Estimated by a model fitted to DFT

Q: What does ML-r2SCAN+rVV10 give for CoGa$_3$(100) (P4$_2$/mnm) on a potassium chloride (110) (Fm$\bar{3}$m) substrate (remark: this method failed a lab check: work of separation)?
A: The work of separation is 0.51 J/m².

Task: estimate the ML-r2SCAN+rVV10 result for nickel(111) (Fm$\bar{3}$m) on a magnesium titanate (01$\bar{1}$2) (R$\bar{3}$) substrate (remark: this method failed a lab check: work of separation).
Answer: work of separation 1.41 J/m²

Q: What does ML-r2SCAN+rVV10 give for Fm-3m Au(100) on Fd-3m HfW2(111)?
A: The work of separation is 4.42 J/m².

Task: estimate the ML-r2SCAN+rVV10 result for FeCo(110) (Pm$\bar{3}$m) on a zirconium monosilicide (010) (Cmcm) substrate.
Answer: work of separation 3.89 J/m²

Task: estimate the ML-r2SCAN+rVV10 result for GaO$_2$H(100) (Pnma) on a lead selenide (100) (Fm$\bar{3}$m) substrate.
Answer: work of separation 0.44 J/m²

Q: What does ML-r2SCAN+rVV10 give for aluminum niobate (20$\bar{1}$) (C2/m) on a tellurium(10$\bar{1}$0) (P3$_1$21) substrate?
A: The work of separation is 0.29 J/m².

Task: estimate the ML-r2SCAN+rVV10 result for Ni$_3$Sn$_4$(001) (C2/m) on a trinickel phosphide (100) (I$\bar{4}$) substrate.
Answer: work of separation 2.8 J/m²

Q: What does ML-r2SCAN+rVV10 give for sodium(100) (Im$\bar{3}$m) on a tetrairon nitride (100) (Pm$\bar{3}$m) substrate?
A: The work of separation is 1.06 J/m².

Q: What does ML-r2SCAN+rVV10 give for rubidium calcium fluoride (100) (Pm$\bar{3}$m) on a magnesium chloride (0001) (P$\bar{3}$m1) substrate?
A: The work of separation is 0.21 J/m².

Task: estimate the ML-r2SCAN+rVV10 result for zinc telluride (111)A (F$\bar{4}$3m) on a CaAgAs(10$\bar{1}$0) (P$\bar{6}$2m) substrate.
Answer: work of separation 1 J/m²

Task: estimate the ML-r2SCAN+rVV10 result for Pnma Ru2Si(010) on Ibam Ba2ZnBi2(011) (remark: this method failed a lab check: work of separation).
Answer: work of separation 2.03 J/m²

Task: estimate the ML-r2SCAN+rVV10 result for tungsten ditelluride (001) (Pmn2$_1$) on a gold(110) (Fm$\bar{3}$m) substrate.
Answer: work of separation 0.93 J/m²